Wherever a method is named below, the value is a machine-learned estimate of what it would give, not a calculation or measurement. Some random noise has been added.

The ML-r2SCAN number for the interfacial segregation energy (energy at the preferred interface site, taking the semiconductor interior as zero) of substitutional C on the Si site located at the SiGe(001)/Pd (fcc) boundary (remark: an idealized interface) is -0.7 eV.
The ML-r2SCAN functional places the segregation energy per dopant atom for the W interstitial at the buried interface of LaSi-covered Ge(110) (remark: an idealized interface) at about -3.7 eV.
The segregation energy per dopant atom obtained with ML-r2SCAN for the Pt interstitial placed at the Yb-on-Si(001) interface (remark: an idealized interface) is about -3.2 eV.
Estimated interfacial dopant segregation energy for substitutional S at an interface site in the Pt/Ge(001) stack (remark: an idealized interface) (ML-r2SCAN): -1.8 eV.
Property: segregation energy (negative when the best interface site is more stable than a site inside the semiconductor); system: substitutional Sn at the boundary between Si(001) and a film of Mg (remark: an idealized interface); ML-r2SCAN value: about -0.6 eV.
Modelling the Ni_i defect at the interface between Ta2AlC (MAX phase) and Si(111) (remark: an idealized interface) with ML-r2SCAN, one finds that the interface segregation energy (referenced to the dopant inside the semiconductor, negative if the best interface site attracts it) is -2.10 eV.
The segregation energy (negative when the best interface site is more stable than a site inside the semiconductor) that ML-r2SCAN assigns to an interstitial S atom at the plane of contact between Hf5Ge3 (Mn5Si3 type) and Si(001) (remark: an idealized interface) is -2.92 eV.
The value we adopt for the ML-r2SCAN interfacial segregation energy (energy at the preferred interface site, taking the semiconductor interior as zero) of the P-on-Si substitution at the plane of contact between Ca2N and Si(111) (remark: an idealized interface) is about -1.5 eV.
The predicted segregation energy (energy change on moving the dopant from inside the semiconductor to its most stable interface site) for a single vanadium interstitial at the interface of SiGe(001) with an overlayer of WSi2 (remark: an idealized interface), using ML-r2SCAN, is -2.2 eV.
Question: For a single Cr interstitial located at the Ge(001)/ErSi boundary (remark: an idealized interface), what is the best-site segregation energy (interface minus semiconductor interior) in ML-r2SCAN? Answer: -2.2 eV.
